Machine-learning estimates, not calculations

When I4/mmm Gd2BiO2(101) on I41/amd Sn(110) is calculated with ML-estimated r2SCAN+rVV10, the work of separation is 0.7 J/m².
We ran ML-estimated r2SCAN+rVV10 on TiGa3 (112) on top of Mo (110) and found that its work of separation is 4.4 J/m².
When Ce (111) on a MgWO4 (−111) (wolframite type) substrate is calculated with ML-estimated r2SCAN+rVV10 (remark: this method failed a lab check: a work of adhesion's change between two substrates), the work of separation is 2.37 J/m².
When CaZnF4 (001) on top of GaP (100) is calculated with ML-estimated r2SCAN+rVV10, the work of separation is 1.04 J/m².
When LaRh2 (111) on top of LaNi2 (111) is calculated with ML-estimated r2SCAN+rVV10, the work of separation is 3.18 J/m².
When SrSiO3 (10-1) on top of SrGeO3 (10-1) is calculated with ML-estimated r2SCAN+rVV10, the work of separation is 1.2 J/m².
When AlAs (100) on top of KF (100) is calculated with ML-estimated r2SCAN+rVV10, the work of separation is 0.58 J/m².
When Na (110) on top of InN (11-20) is calculated with ML-estimated r2SCAN+rVV10 (remark: this method failed a lab check: work of separation), the work of separation is 1.21 J/m².
We ran ML-estimated r2SCAN+rVV10 on AuZn (111) on top of SrPd2 (100) and found that its work of separation is 2.59 J/m².
We ran ML-estimated r2SCAN+rVV10 on P4/mmm CuAu(110) on P63/mmc ScTe(10-13) and found that its work of separation is 2.2 J/m².
We ran ML-estimated r2SCAN+rVV10 on P-6m2 TaN(10-10) on R-3m GaGeTe(0001) (remark: this method failed a lab check: work of separation) and found that its work of separation is 0.35 J/m².
We ran ML-estimated r2SCAN+rVV10 on NbIr (101) on top of AlF3 (10-11) (remark: this method failed a lab check: work of separation) and found that its work of separation is 0.97 J/m².